crystal & space group & case & method & result \\
\hline
CsNi2Se3 & R-3m & at 300 K & ML-r2SCAN+rVV10 & isotopically pure lattice thermal conductivity 2.57 W/(m K) \\
NiCoCrNbO6 & Pna21 & - & ML-r2SCAN+rVV10 & mean lattice thermal conductivity with one isotope of each element at 300 K by the Boltzmann equation in r2SCAN 6.7 W/(m K) \\